Calculated results with some random noise added

Calculations on the first-neighbour pair formed by substitutional Ca on the Hf site and the Ba-on-Hf substitution in monoclinic HfO2 with approximate HSE06 (remark: the host may rearrange around Ba_Hf–Ca_Hf(-2); the host may rearrange around Ba_Hf(0)) yield a binding energy of the -2 complex of 0.89 eV. Calculations on La occupying one Zr site as a nearest neighbour of the Sc_Zr substitutional defect in baddeleyite (ZrO2) with approximate HSE06 (remark: the host may rearrange around La_Zr–Sc_Zr(0)) yield a transition level below conduction band (0/-2) of 3.78 eV. Calculations on a missing N atom in bulk hexagonal BN with approximate HSE06 yield a location of ε(+1/0) above the valence band edge of 2.36 eV. With approximate HSE06, we obtain for germanium replacing an yttrium atom paired with a hydrogen interstitial in cubic Y2O3 [Ia-3] a ε(0/-2) − E_V of 4.4 eV. With approximate HSE06, we obtain for diffusion of interstitial vanadium in Si [No. 227] (diamond-cubic, 2+ charge state, unpaired electrons: 3) an Em (3D) of 1.32 eV. Calculations on zinc substituting for gallium beside substitutional lithium on the gallium sublattice in wurtzite GaN [P63mc] with approximate HSE06 yield a ε(-1/-2) − E_V of 1.25 eV. Calculations on the nearest-neighbour configuration of the F_C substitutional defect and the Sc_Si substitutional defect in 4H-SiC with approximate HSE06 yield a 0/-1 level, VBM-referenced of 3 eV. Calculations on the nearest-neighbour pair of an extra F atom between lattice sites and Sn on the Ge sublattice in SiGe, ordered as zinc blende (the real alloy is random) with approximate HSE06 (remark: Sn_Ge(0) can rearrange into a lower defect; F_i can rearrange into a lower defect) yield a binding energy evaluated at mid-gap of 0.15 eV. With approximate HSE06, we obtain for Ti substituting for Hf and Al on the Si sublattice on neighbouring sites in HfSiO4 [I41/amd] a binding energy (positive if they attract) (Al_Si(0) + Ti_Hf(0) → Al_Si–Ti_Hf(0)) of 0.08 eV. Calculations on F on the S site next to a missing Mo atom in bulk 2H-MoS2 with approximate HSE06 yield a binding energy for F_S(+1) + v_Mo(-1) → F_S–v_Mo(0) of 1.77 eV. With approximate HSE06, we obtain for S replacing a C atom paired with a C atom at an interstitial site in C [Fd-3m] (remark: the host may rearrange around S_C–C_i(0)) an association energy for S_C(0) + C_i(0) → S_C–C_i(0) of 6.36 eV. With approximate HSE06, we obtain for Ge atom at an interstitial site, q = +4 in SrTiO3 (tetragonal) a migration barrier (in all three dimensions) of 1.15 eV.